Within ML-HSE06, the (010) surface of K3AuSe13 in P2/c (from the bulk band edges) is found to have a valence band maximum below the vacuum level of 5.22 eV. Within ML-r²SCAN, the (210) surface of KGeSb in Pnma (from the bulk band edges) is found to have a valence band maximum below the vacuum level of 4.01 eV. Within ML-r2SCAN+U, the (11-3) surface of MgSc2O4 in Pc (from the bulk band edges) is found to have a valence band maximum below the vacuum level of 6.43 eV. Within ML-HSE06, the (101) surface of YPO4 (yttrium phosphate) in I41/acd, No. 142 (from the bulk band edges) is found to have a valence band maximum below the vacuum level of 6.68 eV. The (100) surface of NiAl2S3 in Cmc21, No. 36 (from the bulk band edges) was studied in ML-r²SCAN, where its valence band maximum below the vacuum level equals 5.16 eV. The (01-15) surface of K2CaCr2O8 in R-3m, No. 166 (from the bulk band edges) was studied in ML-r²SCAN, where its valence band maximum below the vacuum level equals 7.33 eV. The (31-1) surface of Dy2CuGe2O8 in Cm, No. 8 (from the bulk band edges) was studied in ML-HSE06 (remark: 4f levels left out), where its valence band maximum below the vacuum level equals 7.91 eV. The (113) surface of Sc4CrMoO12 in Fmm2 (from the bulk band edges) was studied in ML-HSE06, where its valence band maximum below the vacuum level equals 8.05 eV.